Estimated by a model fitted to DFT

Calculations on P(N)-Ta(Al) in AlN with ML-HSE06 (remark: shallow levels aren't counted) yield an E(0/-1) - E_VBM of 5.36 eV.
With ML-estimated HSE06, we obtain for F(O)-Mo(Sr) in tetragonal O3SrTi (I4/mcm, no. 140) (remark: shallow levels aren't counted) an E(+1/0) - E_VBM of 3.26 eV.